Values estimated by a neural network for known or invented materials (not simulated directly).

Q: What does ML-HSE give for Na2MnCr2O6 (space group #12)?
A: The predicted energy band gap is 3.41 eV.

Task: estimate the ML-HSE06 with spin–orbit coupling result for In0.5625Ga0.4375As0.3125P0.6875/GaAs on InP(001) (remark: this method failed a lab check).
Answer: valence-band edge of In0.5625Ga0.4375As0.3125P0.6875 above that of GaAs -0.35 eV